Machine-learning estimates for known or invented materials (not simulated directly)

## La7YTa24O72 in P1
ML-hybrid DFT (HSE06) results
estimated electronic band gap: 4.57 eV

## tetragonal MnIr(101)/monoclinic InTaO4(010) interface
ML-r²SCAN+rVV10 results
remark: this method failed a lab check
ideal work of separation (W_sep): 1.91 J/m2

## a-HfO2–PtZn interface, with 4.5 O/nm² at the interface
ML-DFT (r2SCAN) results
remark: a learned potential made the glass; this method failed a lab check
effective work function: 5.19 eV

## amorphous Zr0.9La0.1O1.19N0.51 on In2AsP
ML-r²SCAN with hybrid band edges results
remark: a learned potential made the glass; this method failed a lab check
conduction-edge offset (barrier for electrons): 1.94 eV

## M-LiTa3O8(110)/NaCl-type HgPo(110) interface
ML-r²SCAN+rVV10 results
remark: this method failed a lab check
ideal work of separation (W_sep): 0.44 J/m2

## NpBr4 in No. 141
ML-hybrid DFT (HSE06) results
clamped-ion dielectric permittivity ε(∞): 4.55

## a-ZrO2–Y3Ru interface
ML-DFT (r2SCAN) results
remark: a learned potential made the glass; this method failed a lab check
effective work function: 3.56 eV

## Sc3AgGeS7 in No. 173
ML-DFT (r2SCAN) results
clamped-ion permittivity ε_∞ computed with the r2SCAN functional: 7.69

## SnCdAsP in No. 24, Ag_i defect
an ML model of the study of a defect (r²SCAN+rVV10, against HSE06's band edges) results
remark: further charges may be stable
mid-gap defect formation energy in the most favourable chemical-potential limit: 1.03 eV

## AlSeBr in P63mc
ML-r²SCAN+rVV10 results
formation energy from the elements: -1.10 eV atom⁻¹

## PtSn on AlN(10-10)
ML-r²SCAN with HSE06 band edges results
remark: this method failed a lab check
barrier height Φ_Bn: 3.15 eV

## (100) MgAg2O2 surface in No. 2
ML-DFT (r2SCAN) results
work function: 5.00 eV

## Cs3BaPtSe3 in R3
ML-r²SCAN+rVV10 results
mean κ_lat at 300 K with no phonon–isotope scattering (r2SCAN phonon BTE): 0.44 W/mK

## P in No. 166
ML-r²SCAN+rVV10 results
mean linear CTE at 300 K: 12.5 ppm/K

## InAlSb (18.75% In)/InAlAs (87.5% In) heterostructure on In0.75Al0.25As(001)
ML-HSE06 + SOC results
remark: this method failed a lab check
valence band step from In0.875Al0.125As to In0.1875Al0.8125Sb: 0.54 eV

## Y2Rh2In in C2/c
ML-DFT (r2SCAN) results
plasma energy: 2.51 eV

## cubic InAs(110) on top of tetragonal Cs2HgO2(001)
ML-r²SCAN+rVV10 with HSE06 band edges results
valence band step from Cs2HgO2 to InAs: -0.17 eV

## Ni2ErGe2 in No. 139
ML-DFT (r2SCAN) results
formation energy from the elements: -0.70 eV atom⁻¹

## NbK7As4 in No. 31, V_Nb defect
ML-r²SCAN+rVV10 with HSE06 band edges results
remark: further charges may be stable
(-1/0) thermodynamic transition level above the valence band edge: 1.26 eV

## Ti2K2Cs4O7 in No. 14, P_O defect
ML-r²SCAN with HSE06 band edges results
remark: further charges may be stable
(-1/0) thermodynamic transition level above the valence band edge: 2.90 eV

## K0.5Na0.5TaO3/LaSc0.75Lu0.25O3 on NaSbO3(001)
an ML model of a dielectric-dependent hybrid + SOC results
remark: this method failed a lab check
conduction band step from K0.5Na0.5TaO3 to LaSc0.75Lu0.25O3: 2.63 eV

## NiMoN2 in P63mc, temperature: 300
ML-DFT (r2SCAN) results
mean κ_lat at 300 K with no phonon–isotope scattering (r2SCAN phonon BTE): 32 W/mK

## MgIn11W12O48 in Amm2
ML-r²SCAN+U results
estimated electronic band gap: 1.42 eV

## Pt2Ir2Ga5Zn30La4 in No. 12
ML-DFT (r2SCAN) results
estimated electronic band gap: 0.00 eV